ScF3 (Fm-3m); ML-r²SCAN; predicted band gap 7.13 eV
BaZrO3/BaTiO3 heterojunction on Ba0.5Pb0.5SnO3(001); an ML model of a dielectric-dependent hybrid with spin–orbit coupling (remark: this method failed a lab check); hole barrier from the first layer into the second -0.72 eV
PdIr3Ni3In6Y18 (P3); ML-r²SCAN; bulk modulus 66 GPa
Pt3Sn(111) on TiC(001) (rock salt structure); ML-r2SCAN+rVV10 (remark: this method failed a lab check); work of separation 2.49 J/m²